Wherever a method is named below, the value is a machine-learned estimate of what it would give, not a calculation or measurement. Some random noise has been added.

Question: For a single Cr interstitial attached to a cluster of three S substituted next to a vacancy in diamond cubic Si (Fd-3m), what is the interstitial trapping energy (energy before capture minus energy after, neutral charge states throughout) in ML-estimated hybrid DFT (HSE06)? Answer: 1.0 eV.
If ML-estimated hybrid DFT (HSE06) is used for interstitial Pd trapped by the C2V cluster in diamond-cubic germanium, the resulting interstitial detachment energy (cost of moving the added interstitial far from the cluster, all species neutral) is 3.4 eV.
The ML-estimated hybrid DFT (HSE06) prediction for the binding energy (positive if they attract) (between neutral defects) of the F_{i}–Se_{O} center in hafnon (hafnium silicate) is about 1.06 eV.
Turning to the In-Co pair (In(Ga)–Co(Ga)) in alpha-gallium mononitride, the ML-estimated hybrid DFT (HSE06) binding energy (neutral defects, positive = bound) amounts to 0.9 eV.
ML-estimated DFT (r2SCAN) interface segregation energy (lowest-energy interface site minus semiconductor bulk site) for Se occupying one Si site at the Si (110) face beneath a layer of CaSi (remark: an idealized interface): -2.2 eV.
With exchange and correlation described by ML-estimated DFT (r2SCAN), the film-substrate work of separation (including relaxation, with the impurity remaining on the surface where it is more stable) for an overlayer of V (110) on Zr-ended 211 MAX-type Zr2SnC (0001) with 2.0e14 N atoms per square centimetre at the buried interface (remark: not checked against measurements) is 4.0 J m⁻².
Based on ML-estimated hybrid DFT (HSE06), the pair binding energy for neutral defects (positive means attraction) for a fluorine–sulfur defect pair (F_i–S_Ge) in diamond-cubic Ge is estimated at 2.1 eV.
Question: For one Zn atom in place of a host Ge atom at the plane of contact between Nb3Ge and Ge (110) (remark: an idealized interface), what is the interfacial segregation energy in ML-estimated DFT (r2SCAN)? Answer: about -0.83 eV.
For the complex binding energy for neutral defects (positive means attraction) for the Cr-vacancy pair (Cr(i)–v(Si)) in zinc-blende SiGe (alloy in an ordered configuration), the ML-estimated hybrid DFT (HSE06) value is about 2.6 eV.
When calcium hexaboride-type LaB6 (111) covered first with Zr at a dose of 1.2e15 cm^-2 and then with Mg (0001) (remark: not checked against measurements) is treated with ML-estimated DFT (r2SCAN), the relaxed interfacial work of separation is 1.93 J m⁻².
Estimated E_bind (neutral pair from neutral constituents, > 0 is attractive) for a F–Ni defect pair (F_N–Ni_i) in h-boron nitride (ML-estimated hybrid DFT (HSE06)): about 3.8 eV.
According to ML-estimated DFT (r2SCAN), the interfacial segregation energy for an interstitial Cu atom located at the Si (111)/Nb3Ge (A15) boundary (remark: an idealized interface) equals -1.64 eV.
Based on ML-estimated hybrid DFT (HSE06), the binding energy of the complex (energy cost of separating the pair) for neutral defects for the nitrogen interstitial next to the chlorine interstitial (N_i–Cl_i) in theta-Al2O3 is estimated at 1.9 eV.
